Properties predicted by machine learning for real and hypothetical materials (not simulated directly):

Within ML-r2SCAN, ordered Mg₀.₅Cd₀.₅O (space group I-42d) (at 300 K) is found to have an isotopically pure lattice thermal conductivity of 14.3 W/mK.

SnSe₂O₆ (space group Cc) (at 300 K) was studied in ML-r2SCAN, where its isotopically pure lattice thermal conductivity equals 2.13 W/mK.

Ag₂InBTe₄ (space group I-4) was studied in ML-r2SCAN+rVV10, where its r2SCAN-BTE orientationally averaged lattice thermal conductivity at 300 K in the isotopically pure limit equals 1.03 W/mK.

Within ML-r2SCAN, Ni₂CoScO₄ (space group C2/m) (temperature: 300) is found to have a r2SCAN-BTE orientationally averaged lattice thermal conductivity at 300 K in the isotopically pure limit of 19.8 W/mK.